| Compound | Space group | Case | Theory | Remark | Result |
|---|---|---|---|---|---|
| crystalline Nb3Ta/a-ZrO2 interface, interfacial oxygen 7 nm⁻² | - | - | ML-r²SCAN | a learned potential made the glass | unrelaxed work of separation 2.7 J m⁻² |
| amorphous Mg47.4Ta1.5O51.1 | - | - | ML-r2SCAN+rVV10 | a learned potential made the glass | ΔE_form -2.8 eV atom⁻¹ |
| BiPO4 | Cmcm | neutral Bi vacancy, under bismuth-rich conditions | ML-r²SCAN | - | formation energy 7.8 eV |
| MgSn2Ge2O7 | P-421m | N at the O position | ML-DD-RSH-CAM | further charges may be stable | (0/−) level relative to the valence band maximum 1.6 eV |
| Pm-3m thallium bromide (110)/P63mc cadmium bromide (0001) [4H polytype] heterojunction | - | - | ML-r2SCAN+rVV10 with HSE06 band edges | - | valence-band edge of TlBr above that of CdBr2 2.2 eV |
| Pt15Cu3Nb2 | Fm-3m | (111)-oriented surface | ML-r²SCAN | - | γ_surf 1.9 J m⁻² |
| amorphous Te70Si20Hf10 oxide | - | - | ML-r²SCAN | a learned potential made the glass | static relative permittivity ε_r 16 |
| Zr2PtGe3 | R-3m | (02-21) surface | ML-r2SCAN+rVV10 | - | vacuum work function 4.3 eV |